Machine-learning estimates for materials that may not exist (not calculations).

Calculations on Hg7AgCuBe14Mg14Se37 (P1) (at 300 kelvin) with ML-r2SCAN+rVV10 yield a lattice thermal conductivity along [001] of 1.55 W/(m·K). With ML-r2SCAN+U, we obtain for BaMnF6 (R-3) (at 300 kelvin) a lattice thermal conductivity along [001] of 1.49 W/(m·K). With ML-r2SCAN+U, we obtain for ScMnAlO4 (P41) (at 300 K) a lattice thermal conductivity along [001] of 10.9 W/(m·K). With ML-DFT (r2SCAN), we obtain for NiC2N4H2 (Pnnm) (at 300 kelvin) a lattice thermal conductivity along [001] of 7.4 W/(m·K).